Surrogate-model predictions

compound, symmetry, case, method, remark, result
2H-MoS2, "P63/mmc, hexagonal", complex formed by a beryllium interstitial defect and silver on the molybdenum site, ML-HSE06, shallow levels aren't counted, trap level Et − Ev (0/-1) 0.66 eV
InGaZnO4, P2/m, "interstitial Co next to interstitial Cr, an ordered alloy", ML-estimated HSE06, -, pairing energy (energy cost of separating the pair) for Co_i^•• + Cr_i^••• -> (Co_i–Cr_i)^••••• -1.38 eV
zinc-blende GaAs, F-43m, Cu on Ga's site next to interstitial O, ML-predicted HSE06, -, pairing energy (energy cost of separating the pair) for Cu_Ga^× + O_i^× -> (Cu_Ga–O_i)^× 0.25 eV
α-Al2O3, "R-3c, rhombohedral", complex formed by sulfur on the oxygen site and chlorine on the oxygen site, ML-estimated HSE06, shallow levels aren't counted, trap level Et − Ev (+2/+1) 1.41 eV
4H-SiC, P63mc, N on C's site next to Zn on C's site, estimated HSE06, shallow levels aren't counted, trap level Et − Ev (0/-1) 1.36 eV
o-HfO2, "Pca21, orthorhombic", complex formed by a vacancy on the hafnium sublattice and arsenic on the oxygen site, ML-HSE06, -, pairing energy (energy cost of separating the pair) for As_O^• + V_Hf′′′′ -> (As_O–V_Hf)′′′ 2.78 eV
monoclinic ZrO2, P21/c, Ba on Zr's site next to Cl on O's site, ML-predicted HSE06, shallow levels aren't counted, trap level Et − Ev (+4/+3) 0.19 eV
2H-WSe2, P63/mmc, As on Se's site next to F on Se's site, estimated HSE06, -, pairing energy (energy cost of separating the pair) for neutral pair from neutral constituents 1.25 eV